Y3PdAl3 (space group #12) | ML-DFT (r2SCAN) | ħω_p: 2.5 eV
amorphous Ga14Sb32Te51Se3 | ML-r²SCAN+rVV10 (remark: a learned potential made the glass) | formation energy: -0.1 eV per atom
BaRa3Ta4N4O8 (space group Cm), at 300 K | ML-DFT (r2SCAN) | lattice thermal conductivity without isotope scattering: 4 W/mK
Sr3Bi2Te6 (space group R-3m) | ML-r²SCAN+rVV10 | direction-averaged phonon thermal conductivity of the isotopically pure crystal at 300 K from the Boltzmann transport equation with r2SCAN: 1.6 W/mK
V in Pd at 700 K | ML-DFT (r2SCAN) | segregation free energy at grain boundaries (ΔF_seg): -0.1 eV
AlGaN2(0001) contacted by PdIn | ML-r²SCAN with HSE06 band edges (remark: this method failed a lab check) | n-type Schottky barrier height: 1.7 eV
amorphous Hf90Si6Mo4 oxide | ML-r²SCAN+rVV10 (remark: a learned potential made the glass) | mass per unit volume: 8.9 g cm⁻³
amorphous Al-B-La-O-N (cation ratio Al:B:La = 58:25:17, N/(N+O) = 0.43) | ML-r²SCAN with HSE06's shift (remark: a learned potential made the glass; this method failed a lab check) | predicted Tauc gap: 4.5 eV
K3SbS3 (potassium thioantimonite) (space group #198), point defect Sn_{Sb} | ML-hybrid DFT (HSE06) (remark: further charges may be stable) | acceptor level (0/-1) above Ev: 1.5 eV
K3TaO5 (space group #87) | ML-DFT (r2SCAN) | ε_elec from r2SCAN: 2.5
amorphous Ge–As–Se (18 at.% Ge, 4 at.% As and 78 at.% Se) | ML-r²SCAN+rVV10 (remark: a learned potential made the glass) | Young's modulus: 13 GPa
KBC3BrF9 (100) (space group #198), from the bulk band edges | ML-hybrid DFT (HSE06) | VBM depth below vacuum: 8.6 eV
HfSnO3 (0001) (space group #148) | an ML model of the study of adsorption in HSE06 (starting from r²SCAN+rVV10's structures) | adsorption energy E_ads of CO calculated with the HSE06 hybrid functional: 0.0 eV
Rb2TlGaO4 (space group #82), rubidium diffusion via vacancies, ion charge: 3, path: the easiest | ML-HSE06 on a learned potential's paths | activation energy for migration: 0.6 eV
Sr2HgGeO4 (22-1) (space group #15) | ML-DFT (r2SCAN) | surface energy: 0.6 J m-2
CdAlSbTe (space group #160), point defect Er_{Cd}, at the allowed chemical potentials that minimize its formation energy | ML-r²SCAN+rVV10 with HSE06 band edges (remark: further charges may be stable) | midgap formation energy: 1.6 eV